Machine-learning estimates, not calculations

{"compound": "WC-type MoP(10-10)/cubic Fe4N(111)", "method": "ML-predicted r2SCAN+rVV10", "interfacial work of separation [J/m²]": 4.46}